Machine-learning estimates, not calculations

When the first-neighbour pair formed by one C atom in an interstitial position and the Ni_i defect in Si-I is calculated with surrogate HSE06, the binding energy (positive if they attract) (C_i(+1) + Ni_i(0) → C_i–Ni_i(+1)) is 0.73 eV.

When the vanadium interstitial paired with the vanadium interstitial in beta-trisilicon tetranitride is calculated with ML-estimated HSE06, the E_bind for Fermi level at the conduction band minimum (isolated defects minus complex) is 0.99 eV.